Estimated by a model fitted to DFT

ML-predicted DFT-HSE06 gives Al-site Sc adjacent to interstitial C in alpha-alumina (R$\bar{3}$c) a binding energy (positive if they attract) (Sc_Al(0) + C_i(+2) → Sc_Al–C_i(+2)) of 0.53 eV. ML-predicted DFT-HSE06 gives Zr-site Ca adjacent to Zr-site Li in monoclinic zirconia a binding energy (positive if they attract) (Ca_Zr(0) + Li_Zr(0) → Ca_Zr–Li_Zr(0)) of 1.22 eV.